At the ML-r2SCAN+SOC level, LaK₃As₂ in C2 shows a CB spin-splitting coefficient α of 0.0758 eV Å. According to ML-r2SCAN+SOC, Ca2PbTe3 in I4/mmm has a CB spin-splitting coefficient α of 0.0000 eV Å. At the ML-r2SCAN+SOC level, BaSnNa₂S₄ in P2/m shows a CB spin-splitting coefficient α of 0.0000 eV Å. According to ML-r2SCAN+SOC, CeNa₈S₆ in R-3 has a CB spin-splitting coefficient α of 0.0000 eV Å. At the ML-r2SCAN+SOC level, WMgO₄ in P2₁/c shows a CB spin-splitting coefficient α of 0.0000 eV Å. At the ML-r2SCAN+SOC level, AlRbO₂ in Pbca shows a CB spin-splitting coefficient α of 0.0000 eV Å. At the ML-r2SCAN+SOC level, V₂Ni₂O₇ in P2₁/c shows a CB spin-splitting coefficient α of 0.0000 eV Å. According to ML-r2SCAN+SOC, Mg2YPaN4 in P2/m has a CB spin-splitting coefficient α of 0.0000 eV Å. At the ML-r2SCAN+SOC level, VRb₃O₃Se in P2₁/m shows a CB spin-splitting coefficient α of 0.0000 eV Å. At the ML-r2SCAN+SOC level, BiHfIO6 in P42nm shows a CB spin-splitting coefficient α of 0.6113 eV Å. According to ML-r2SCAN+SOC, SrSn(SbO4)2 in C2/m has a CB spin-splitting coefficient α of 0.0000 eV Å. At the ML-r2SCAN+SOC level, Lu₂O₅Se in P2₁/c shows a CB spin-splitting coefficient α of 0.0000 eV Å. According to ML-r2SCAN+SOC, IrBaRbCl₆ in P312 has a CB spin-splitting coefficient α of 0.0982 eV Å. According to ML-r2SCAN+SOC, InSb₁₄As₃Ir₄Ru₂ in I-4 has a CB spin-splitting coefficient α of 0.1374 eV Å. At the ML-r2SCAN+SOC level, B15H15N3O5Bi in P-1 shows a CB spin-splitting coefficient α of 0.0000 eV Å. According to ML-r2SCAN+SOC, C₁₅H₁₅N₃O₅Se in P-1 has a CB spin-splitting coefficient α of 0.0000 eV Å. According to ML-r2SCAN+SOC, V₂Mg₂O₇ in C2/c has a CB spin-splitting coefficient α of 0.0000 eV Å. According to ML-r2SCAN+SOC, AuAgFr₄As₂ in C2/m has a CB spin-splitting coefficient α of 0.0000 eV Å. According to ML-r2SCAN+SOC, Sc₃Cu₂CsTe₆ in C2/m has a CB spin-splitting coefficient α of 0.0000 eV Å. At the ML-r2SCAN+SOC level, Rh₂MgO₄ in Pnma shows a CB spin-splitting coefficient α of 0.0000 eV Å. At the ML-r2SCAN+SOC level, C₂SF₆ in P2₁/m shows a CB spin-splitting coefficient α of 0.0000 eV Å. According to ML-r2SCAN+SOC, C₁₅H₁₁Br₂O₃Ni in C2/c has a CB spin-splitting coefficient α of 0.0000 eV Å. According to ML-r2SCAN+SOC, Mo₂Sc₂O₉ in P-1 has a CB spin-splitting coefficient α of 0.0000 eV Å. According to ML-r2SCAN+SOC, AgCuK₄P₂ in C2/m has a CB spin-splitting coefficient α of 0.0000 eV Å. According to ML-r2SCAN+SOC, Se14H9BrN4O in P21 has a CB spin-splitting coefficient α of 0.1363 eV Å. At the ML-r2SCAN+SOC level, CsMgInAs2 in C2/m shows a CB spin-splitting coefficient α of 0.0000 eV Å. According to ML-r2SCAN+SOC, Ba₂InBiS₅ in Cmc2₁ has a CB spin-splitting coefficient α of 0.2859 eV Å. According to ML-r2SCAN+SOC, Mo₆LiBr₁₃ in P-1 has a CB spin-splitting coefficient α of 0.0000 eV Å. According to ML-r2SCAN+SOC, Ca3InP3 in Pnma has a CB spin-splitting coefficient α of 0.0000 eV Å. According to ML-r2SCAN+SOC, NpEu₂Na₈Br₁₈ in Pca2₁ has a CB spin-splitting coefficient α of 0.0842 eV Å. At the ML-r2SCAN+SOC level, VPdKS₄ in I4/mcm shows a CB spin-splitting coefficient α of 0.0000 eV Å. According to ML-r2SCAN+SOC, CoGeTe₃ in R-3 has a CB spin-splitting coefficient α of 0.0000 eV Å.